Machine-learning estimates, not calculations

* monoclinic HfO2 (space group P21/c), La on Hf's site next to Se on O's site: surrogate HSE06 binding energy of the +3 complex 1.46 eV
* wurtzite AlN (space group P63mc), Ag on the Al site next to Ca at an Al site: estimated HSE06 E_B (neutral) 0.48 eV